# Neural-network predictions for real and hypothetical materials (not simulated directly)

When glassy Nb40Sb35Se25 is calculated with ML-r²SCAN (remark: a learned potential made the glass), the zero-frequency dielectric constant is 23. When glassy Si-N (30 at.% N, balance Si, 2.384 g/cc) is calculated with ML-r²SCAN (remark: a learned potential made the glass), the zero-frequency dielectric constant is 13.